# Approximate values from a learned model (not simulated directly)

We ran ML-r²SCAN with HSE06 band edges on AlN(000$\bar{1}$) contacted by TaRh$_3$ (remark: this method failed a lab check) and found that its electron barrier is 2.3 eV. We ran ML-r²SCAN on amorphous Si49Sc43Pd8 oxide (remark: a learned potential made the glass) and found that its formation energy is -3.1 eV/atom. We ran ML-r²SCAN on the RhSc/amorphous Al$_2$O$_3$ interface, interfacial oxygen 4.5 nm⁻² (remark: a learned potential made the glass; this method failed a lab check) and found that its effective work function is 4.0 eV. When the interface of β-(Al$_x$Ga$_{1-x}$)$_2$O$_3$ (x = 0.75) with β-Ga$_2$O$_3$, (001) orientation, at the in-plane lattice constant of β-Ga$_2$O$_3$ is calculated with an ML model of a dielectric-dependent hybrid + SOC (remark: this method failed a lab check), the electron barrier from the first layer into the second is -1.3 eV. We ran ML-r²SCAN+rVV10 on Bi12Se19 in P21/m and found that its bulk modulus is 33 GPa. When a film of NaBr(100) [Fm-3m] on BaNiO3(10-10) [P6_3/mmc] is calculated with ML-r²SCAN+rVV10 (remark: this method failed a lab check), the work of separation is 0.4 J/m². When amorphous Hf0.58Mg0.28Si0.14Ox is calculated with ML-r²SCAN (remark: a learned potential made the glass), the static dielectric constant is 15. We ran ML-r²SCAN+rVV10 on a-B$_2$O$_3$–SiO$_2$ (72.4 mol% B$_2$O$_3$, 27.6 mol% SiO$_2$) (remark: a learned potential made the glass) and found that its density is 2.0 g/cm³.